Machine-learning estimates, not calculations

ML-r2SCAN gives Cr on C moving with a neighbouring V_C in the -2 charge state in SiC (4H) an activation energy for migration of 4.23 eV.